ML estimates for possibly hypothetical materials.

According to ML-r2SCAN+rVV10, SiSb2Se4 (space group #84) has a bulk modulus of 15.5 GPa.
At the ML-r2SCAN level, MgPtCuZn (space group #216) shows a shear modulus of 31.1 GPa.
According to ML-r2SCAN+rVV10, Co3PdTe4 (space group P-42m) has a bulk modulus of 39.7 GPa.
At the ML-r2SCAN+rVV10 level, ordered EuCu2Si0.5Ge0.5S4 (space group #107) (at 300 K) shows an isotopically pure lattice thermal conductivity of 1.08 W/(m K).
At the ML-r2SCAN with HSE06 band edges level, Sc3RuC4 on InGaP2(110) (remark: this method failed a lab check) shows an electron barrier of 0.66 eV.
According to ML-r2SCAN, Al0.88Sr0.12OxNy glass (N/(N+O) = 0.11) (remark: a learned potential made the glass) has a static dielectric constant of 9.2.
At the ML-HSE06, on the structure from r2SCANh level, BaCdGeSe4 (space group #187) shows an electronic permittivity in HSE06 of 5.71.
At the ML-r2SCAN level, the Lu3Sc/a-SiO2 interface (remark: a learned potential made the glass) shows a unrelaxed work of separation of 3.91 J/m².